A fitted model's guesses for known or invented materials

formula & space group & functional & largest longitudinal d [pC/N] \\
\hline
Mg4OCl6 & P212121, orthorhombic & ML-DFT-r2SCAN & 1.5 \\
Zr2Pd2InAs & I-42d & ML-DFT-r2SCAN & 0.9 \\
AgGaSSe & Cc, monoclinic & ML-r2SCAN+rVV10 and r2SCAN & 7.1 \\
Ag6NbVTe8 & P-4m2, tetragonal & ML-r2SCAN+rVV10 and r2SCAN & 10.0 \\
Sr2Be2O2TeS & P31m, trigonal & ML-DFT-r2SCAN & 5.2 \\
ordered Mg0.5Zn0.5Te0.25Se0.75 & C2, monoclinic & ML-r2SCAN+rVV10 and r2SCAN & 2.7 \\
melilite-type La2Be2GeO7 & - & ML-DFT-r2SCAN & 1.3 \\
SrIn4S7 & Pmn21, orthorhombic & ML-DFT-r2SCAN & 17.0 \\
Ca2MnTe2F2 & P-4m2 & ML-r2SCAN and HSE06 & 1.9 \\
Na2Si2O5 & Ccc2 & ML-DFT-r2SCAN & 5.9 \\
MgAsP & P213 & ML-DFT-r2SCAN & 0.8 \\
Na6TaVSe8 & P-4m2, tetragonal & ML-r2SCAN+rVV10 and r2SCAN & 12.2 \\
Mg2C5N8 & Cc, monoclinic & ML-DFT-r2SCAN & 3.3 \\
LiNH2 & I-4, tetragonal & ML-DFT-r2SCAN & 2.8 \\
LiNdCoWO6 & P21, monoclinic & ML-r2SCAN+U and HSE06 & 4.1 \\
Zn2InNbN4 & Pmn21, orthorhombic & ML-DFT-r2SCAN & 4.8 \\
ZnGa2Se3S & P1, triclinic & ML-DFT-r2SCAN & 1.4 \\
ZrF4 & Fdd2, orthorhombic & ML-r2SCAN and HSE06 & 4.2 \\
As6Al2SiS14 & P3, trigonal & ML-DFT-r2SCAN & 13.3 \\
CuGe3P3 & Pmc21 & ML-DFT-r2SCAN & 2.8 \\
La14BHO23 & Fdd2, orthorhombic & ML-DFT-r2SCAN & 5.4 \\
CrZrSbO6 & P42nm, tetragonal & ML-r2SCAN+U and HSE06 & 0.9 \\
Ag2CdSnO4 & Pc & ML-r2SCAN+rVV10 and r2SCAN & 23.1 \\
SmFe3(LaO3)4 & R32, rhombohedral & ML-r2SCAN+U and HSE06 & 8.4 \\
C3H5NO2SZn & P212121, orthorhombic & ML-r2SCAN+rVV10 and r2SCAN & 1.6 \\
Rb3BaIn2Hf2SbO12 & P3m1, trigonal & ML-DFT-r2SCAN & 2.0 \\
Ni2O2F3 & Cc, monoclinic & ML-r2SCAN+U and HSE06 & 4.1 \\
RhAl3(BO3)4 & R32 & ML-DFT-r2SCAN & 1.2 \\
CdGa4P4S & R3m, rhombohedral & ML-r2SCAN+rVV10 and r2SCAN & 0.7 \\
KBiAs2S6 & P21, monoclinic & ML-DFT-r2SCAN & 49.4 \\
Cu2SiHgTeAs2S4 & P1, triclinic & ML-DFT-r2SCAN & 8.6 \\